Machine-learning estimates, not calculations

crystal; space group; case; method; remark; result
baddeleyite-type hafnium(IV) oxide; -; (C_O–Fe_i) defect complex; estimated HSE06; shallow levels aren't counted; (+8/+6) CTL below the CBM 4.28 eV
β-gallium sesquioxide; C2/m; (Cu_i–Fe_i) defect complex; estimated HSE06; -; binding energy E_b (energy cost of separating the pair) for Cu_i[+2] + Fe_i[+2] → (Cu_i-Fe_i)[+4] -1.05 eV
hafnium zirconate; Pc; Bi_i migration, ordered ferroelectric, 1- charge state; ML-estimated r²SCAN; -; migration barrier 1.05 eV
3C-carborundum; -; (Au_C–V_Si) defect complex; ML-estimated HSE06; -; binding energy E_b (energy cost of separating the pair) for Au_C[-1] + V_Si[-1] → (Au_C-V_Si)[-2] 4.05 eV
theta-Al2O3; C2/m; vacancy of Al next to interstitial O; surrogate HSE06; shallow levels aren't counted; (-1/-2) CTL above the VBM 2.66 eV